crystalline Nb₃YC₄/Al₂O₃ stack, with 7 interfacial O atoms per nm² / ML-r2SCAN (remark: a learned potential made the glass) / unrelaxed work of separation: 2.08 J/m²
BaMo/SiO₂ stack / ML-r2SCAN (remark: a learned potential made the glass) / unrelaxed work of separation: 2.46 J/m²
TaW on amorphous ZrO2 / ML-r2SCAN (remark: a learned potential made the glass) / unrelaxed work of separation: 3.56 J/m²
largely disordered CdZr/ZrO₂ stack / ML-r2SCAN (remark: a learned potential made the glass) / unrelaxed work of separation: 3.22 J/m²
crystalline LaNbN2 on amorphous Al2O3 with 7 O/nm² between them / ML-r2SCAN (remark: a learned potential made the glass) / unrelaxed work of separation: 3.57 J/m²
largely disordered MoZn/Al₂O₃ stack, with 4.5 interfacial O atoms per nm² / ML-r2SCAN (remark: a learned potential made the glass) / unrelaxed work of separation: 2.25 J/m²
Mo₃Ni/Al₂O₃ stack / ML-r2SCAN (remark: a learned potential made the glass) / unrelaxed work of separation: 2.10 J/m²
largely disordered IrLu/ZrO₂ stack, with 2 interfacial O atoms per nm² / ML-r2SCAN (remark: a learned potential made the glass) / unrelaxed work of separation: 4.92 J/m²
Sr₃Ru/ZrO₂ stack / ML-r2SCAN (remark: a learned potential made the glass) / unrelaxed work of separation: 2.85 J/m²
crystalline Cr₃Hf/ZrO₂ stack, with 7 interfacial O atoms per nm² / ML-r2SCAN (remark: a learned potential made the glass) / unrelaxed work of separation: 3.49 J/m²
crystalline Pb₃Mo/Al₂O₃ stack, with 7 interfacial O atoms per nm² / ML-r2SCAN (remark: a learned potential made the glass) / unrelaxed work of separation: 1.99 J/m²
PbPt₃/Al₂O₃ stack / ML-r2SCAN (remark: a learned potential made the glass) / unrelaxed work of separation: 0.63 J/m²
TiIr/Al₂O₃ stack / ML-r2SCAN (remark: a learned potential made the glass) / unrelaxed work of separation: 2.82 J/m²
crystalline TiWN2 on amorphous HfO2 / ML-r2SCAN (remark: a learned potential made the glass) / unrelaxed work of separation: 2.35 J/m²
NbRh/Al₂O₃ stack / ML-r2SCAN (remark: a learned potential made the glass) / unrelaxed work of separation: 2.35 J/m²
crystalline HfNbC₂/HfO₂ stack, with 7 interfacial O atoms per nm² / ML-r2SCAN (remark: a learned potential made the glass) / unrelaxed work of separation: 2.86 J/m²
Pt3Sn on amorphous Al2O3 / ML-r2SCAN (remark: a learned potential made the glass) / unrelaxed work of separation: 0.91 J/m²
AuPd/HfO₂ stack / ML-r2SCAN (remark: a learned potential made the glass) / unrelaxed work of separation: 0.91 J/m²
Ti3Ni on amorphous HfO2 with 2 O/nm² between them / ML-r2SCAN (remark: a learned potential made the glass) / unrelaxed work of separation: 3.94 J/m²
crystalline MoTa/Al₂O₃ stack, with 2 interfacial O atoms per nm² / ML-r2SCAN (remark: a learned potential made the glass) / unrelaxed work of separation: 2.28 J/m²
largely disordered Be3W on amorphous ZrO2 / ML-r2SCAN (remark: a learned potential made the glass) / unrelaxed work of separation: 3.63 J/m²
crystalline Pd/HfO₂ stack / ML-r2SCAN (remark: a learned potential made the glass) / unrelaxed work of separation: 1.11 J/m²
Ir3Pt on amorphous HfSiO4 / ML-r2SCAN (remark: a learned potential made the glass) / unrelaxed work of separation: 0.83 J/m²
HfIr/Al₂O₃ stack, with 2 interfacial O atoms per nm² / ML-r2SCAN (remark: a learned potential made the glass) / unrelaxed work of separation: 3.43 J/m²
Ir₃Mo/HfO₂ stack, with 4.5 interfacial O atoms per nm² / ML-r2SCAN (remark: a learned potential made the glass) / unrelaxed work of separation: 2.70 J/m²
Nb₃V/ZrO₂ stack, with 7 interfacial O atoms per nm² / ML-r2SCAN (remark: a learned potential made the glass) / unrelaxed work of separation: 2.94 J/m²
crystalline AuTc/HfO₂ stack / ML-r2SCAN (remark: a learned potential made the glass) / unrelaxed work of separation: 1.38 J/m²
crystalline MoRe/HfSiO₄ stack / ML-r2SCAN (remark: a learned potential made the glass) / unrelaxed work of separation: 1.79 J/m²
Pd₃Ca/Al₂O₃ stack / ML-r2SCAN (remark: a learned potential made the glass) / unrelaxed work of separation: 1.80 J/m²
Pt₃Cr/Al₂O₃ stack, with 2 interfacial O atoms per nm² / ML-r2SCAN (remark: a learned potential made the glass) / unrelaxed work of separation: 1.90 J/m²
largely disordered Al₃Ru/ZrO₂ stack, with 7 interfacial O atoms per nm² / ML-r2SCAN (remark: a learned potential made the glass) / unrelaxed work of separation: 3.55 J/m²
Zn₃Al/Al₂O₃ stack / ML-r2SCAN (remark: a learned potential made the glass) / unrelaxed work of separation: 1.06 J/m²